1. glassy Al0.62Si0.26Sc0.12O1.63: an ML model of a learned potential dens. 2.81 g/cm^3
2. a-(SiO2)0.964(La2O3)0.036: an ML model of a learned potential dens. 2.45 g/cm^3